Estimates for ideal, clean interfaces

When P63/m PrBr3(10-10) on F-43m AlP(111)A is calculated with ML-r2SCAN+rVV10, the work of separation is 0.3 J/m². We ran ML-r2SCAN+rVV10 on P6/mmm TaB2(10-12) on P-1 Fe3Al2Si3(001) (remark: this method failed a lab check: work of separation) and found that its work of separation is 4.4 J/m². When tetragonal RuO$_{2}$(100)/orthorhombic BaAg$_{2}$(121) is calculated with ML-r2SCAN+rVV10, the work of separation is 2.1 J/m². When P63/mmc Tb(0001) on P-3m1 SrMg2Sb2(0001) is calculated with ML-r2SCAN+rVV10 (remark: this method failed a lab check: work of separation), the work of separation is 1.7 J/m². We ran ML-r2SCAN+rVV10 on the Mo-terminated SrMoO$_{3}$(001)–Y(0001) interface (remark: this method has passed no lab check, and failed one on pairs that react) and found that its work of separation is 2.8 J/m². We ran ML-r2SCAN+rVV10 on P63/mmc ZrNi3(0001) on I-42d ZnCN2(100) (remark: this method failed a lab check: work of separation) and found that its work of separation is 1.5 J/m². We ran ML-r2SCAN+rVV10 on rhombohedral PdCoO$_{2}$(0001)/trigonal Sc$_{2}$C(10$\bar{1}$0) and found that its work of separation is 4.9 J/m². We ran ML-r2SCAN+rVV10 on R-3m PdCoO2(0001) on P42/mnm TiO2(101) (remark: this method failed a lab check: work of separation) and found that its work of separation is 2.2 J/m². When tetragonal Ta$_{3}$B$_{2}$(111)/hexagonal NiSb(0001) is calculated with ML-r2SCAN+rVV10, the work of separation is 4.3 J/m². When Cmc21 Sr2Nb2O7(010) on Fd-3m ZnCr2O4(110) is calculated with ML-r2SCAN+rVV10, the work of separation is 1.2 J/m². When Pm-3m HoRh(110) on P-6m2 NbN(10-10) is calculated with ML-r2SCAN+rVV10, the work of separation is 2.9 J/m². We ran ML-r2SCAN+rVV10 on the LaOCl(001)–Cu$_{3}$Au(111) interface (remark: this method failed a lab check: a work of adhesion's change between two substrates) and found that its work of separation is 0.5 J/m². We ran ML-r2SCAN+rVV10 on rhombohedral KSmS$_{2}$(0001)/rhombohedral KTbS$_{2}$(0001) and found that its work of separation is 1.2 J/m². We ran ML-r2SCAN+rVV10 on tetragonal TiAl$_{3}$(101)/tetragonal CoPt(001) and found that its work of separation is 4.4 J/m². We ran ML-r2SCAN+rVV10 on cubic Ag(110)/tetragonal KGa$_{3}$(112) (remark: this method failed a lab check: work of separation) and found that its work of separation is 1.5 J/m². When Cmc21 Ge2ON2(110) on P-3m1 Cs2PtC2(10-10) is calculated with ML-r2SCAN+rVV10, the work of separation is 1.2 J/m². We ran ML-r2SCAN+rVV10 on cubic CoSi$_{2}$(110)/cubic Dy$_{2}$O$_{3}$(110) (remark: this method failed a lab check: work of separation) and found that its work of separation is 1.7 J/m². We ran ML-r2SCAN+rVV10 on the TiSi-terminated Ti$_{5}$Si$_{3}$(0001)–W(110) interface (remark: this method has passed no lab check, and failed one on pairs that react) and found that its work of separation is 4.7 J/m². We ran ML-r2SCAN+rVV10 on tetragonal Zr$_{2}$Ni(110)/tetragonal Mn$_{3}$Ga(001) and found that its work of separation is 3.5 J/m². When Fm-3m Ir2P(110) on I4/mmm BaO2(001) is calculated with ML-r2SCAN+rVV10 (remark: this method failed a lab check: work of separation), the work of separation is 1.5 J/m². When tetragonal ZrO$_{2}$(101)/orthorhombic Cu$_{2}$ZnSiS$_{4}$(010) is calculated with ML-r2SCAN+rVV10, the work of separation is 0.8 J/m². We ran ML-r2SCAN+rVV10 on tetragonal Hf$_{3}$Te$_{2}$(001)/hexagonal Pm(0001) and found that its work of separation is 1.4 J/m². We ran ML-r2SCAN+rVV10 on F-43m CuI(110) on Fddd Sc2S3(001) and found that its work of separation is 0.5 J/m². We ran ML-r2SCAN+rVV10 on cubic YP(100)/orthorhombic CaAg(010) and found that its work of separation is 0.9 J/m².